Estimates, from a fitted model

For each compound: ML-estimated elastic stiffness c_13 [gigapascals]; ML-estimated compression modulus [GPa]
La₁.₈₉Sr₀.₁₁CuO₄ = 98, 136
K₂.₂₃Fe₁.₆₆Sn₅.₇₇O₁₆ = 45.6, 91
Sn₀.₇₈Co₀.₂₂O₂ (P4₂/mnm) = 151, 205
scandium arsenate (ScAsO₄) = 114, 175
MnMg₂C₂O₈ = 67, 110
InSmTe (P-62m) = 40.2, 53
iron sesquisulfide (Fe₂S₃) = 39.3, 62
Ru₂CeP₂ = 82, 116
YbMg3 = 25.9, 35.3
CaMgGe₂O₆ (R-3) = 71, 128
La₂BaIF₇ = 33.2, 51
HfSiAg = 93, 138
Ag₅CsS₃ = 33.2, 39.2
BaBi₀.₀₅Br₀.₉₅F = 32.5, 41.7
Ni₂TmS₂C = 76, 124
ZnSe₂S₃ = 15.4, 19.3
Os₇Zr₂ = 203, 304
Cd₂Se = 40.9, 48.2
BaSiTe₃ = 17.8, 23.1